- glassy B0.42N0.21Si0.21H0.16 (density 1.978 g/cm³): ML-r2SCAN+rVV10 (remark: a learned potential made the glass) energy of formation ΔEf -0.26 eV atom⁻¹